Estimates for ideal, clean interfaces

Formula & Method & Remark & Work of separation [J/m2] \\
\hline
Nb$_3$Sn (100) (Pm$\bar{3}$n) on SrWO$_4$ (001) (I4$_1$/a) & surrogate r2SCAN+rVV10 & this method failed a lab check: work of separation & 1.7 \\